Within ML-DFT (r2SCAN), BaAlO(BO3) (Pccn, orthorhombic) is found to have an electron polaron effective mass of 1.1 m_e.
Within ML-r2SCAN+rVV10 and r2SCAN, BaCaCdP2 (C2221, orthorhombic) is found to have an electron polaron effective mass of 0.5 m_e.
Within ML-r2SCAN+rVV10 and r2SCAN, CsNdSe2 (R-3m) is found to have an electron polaron effective mass of 0.7 m_e.
Within ML-r2SCAN+rVV10 and r2SCAN, Ba3Si2Bi3S8F19 (P4/nmm) is found to have an electron polaron effective mass of 3.3 m_e.
NaAg2(OH)3 (P21/m) was studied in ML-DFT (r2SCAN), where its electron polaron effective mass equals 0.8 m_e.
Within ML-DFT (r2SCAN), U3Cd12In2Te3Se14 (I-43m, cubic) is found to have an electron polaron effective mass of 1.2 m_e.
Ca4CoO6 (R-3c, rhombohedral) was studied in ML-r2SCAN+U, where its electron polaron effective mass equals 7 m_e.
Ca2Sb2S5 (P-3m1, trigonal) was studied in ML-r2SCAN+rVV10 and r2SCAN, where its electron polaron effective mass equals 0.5 m_e.
Within ML-r2SCAN+rVV10 and r2SCAN, Tl2Cd5SnTe5O3 (P21) is found to have an electron polaron effective mass of 0.4 m_e.
Within ML-DFT (r2SCAN), LaZrSbO6 (P-31c, trigonal) is found to have an electron polaron effective mass of 1.7 m_e.
Rb3CuO3 (P42/mnm, tetragonal) was studied in ML-DFT (r2SCAN), where its electron polaron effective mass equals 10 m_e.
PdGeSeS2 (C2/m, monoclinic) was studied in ML-r2SCAN+rVV10 and r2SCAN, where its electron polaron effective mass equals 0.5 m_e.
spinel Y2ZnS4 was studied in ML-DFT (r2SCAN), where its electron polaron effective mass equals 0.32 m_e.
RbNdSe2 (R-3m, rhombohedral) was studied in ML-r2SCAN+rVV10 and r2SCAN, where its electron polaron effective mass equals 0.8 m_e.
Within ML-DFT (r2SCAN), CaTm2Se4 (Pnma) is found to have an electron polaron effective mass of 0.7 m_e.
SrNd2O4 (Pnma, orthorhombic) was studied in ML-DFT (r2SCAN), where its electron polaron effective mass equals 1.7 m_e.
SrCoPd2O6 (C2/c, monoclinic) was studied in ML-DFT (r2SCAN), where its electron polaron effective mass equals 3.0 m_e.
Within ML-DFT (r2SCAN), Al3Ga3Ag6Se8S4 (I-4, tetragonal) is found to have an electron polaron effective mass of 0.19 m_e.
KAlGe2O6 (Pmmn) was studied in ML-DFT (r2SCAN), where its electron polaron effective mass equals 0.7 m_e.
RbAlSiAg3F11 (P-62m, hexagonal) was studied in ML-DFT (r2SCAN), where its electron polaron effective mass equals 1.7 m_e.
Within ML-r2SCAN+rVV10 and r2SCAN, Cd5Sn3Ge2Sb5P5 (C2) is found to have an electron polaron effective mass of 0.05 m_e.
Within ML-DFT (r2SCAN), orthorhombic dicalcium germanide is found to have an electron polaron effective mass of 0.31 m_e.
zinc iodide (ZnI2) (Cccm, orthorhombic) was studied in ML-r2SCAN+rVV10 and r2SCAN, where its electron polaron effective mass equals 0.8 m_e.
SrTaCu2As3 (P-1) was studied in ML-DFT (r2SCAN), where its electron polaron effective mass equals 0.7 m_e.
Ca3AgSbO6 (R-3c) was studied in ML-DFT (r2SCAN), where its electron polaron effective mass equals 0.6 m_e.
Within ML-DFT (r2SCAN), Ba3Hf2PtO9 (P-3m1, trigonal) is found to have an electron polaron effective mass of 1.4 m_e.
AgCa2InS4 (Cm, monoclinic) was studied in ML-DFT (r2SCAN), where its electron polaron effective mass equals 0.32 m_e.
BaSr(AlO3)F (Cm, monoclinic) was studied in ML-DFT (r2SCAN), where its electron polaron effective mass equals 1.1 m_e.
Within ML-DFT (r2SCAN), LaPtNbO6 (P312, trigonal) is found to have an electron polaron effective mass of 7 m_e.
AgGaSi2P4 (Pc, monoclinic) was studied in ML-r2SCAN+rVV10 and r2SCAN, where its electron polaron effective mass equals 0.40 m_e.
BaSiSnPbS5 (Cmc21) was studied in ML-r2SCAN+rVV10 and r2SCAN, where its electron polaron effective mass equals 1.1 m_e.
Within ML-DFT (r2SCAN), Bi3Y5O12 (P1, triclinic) is found to have an electron polaron effective mass of 3.7 m_e.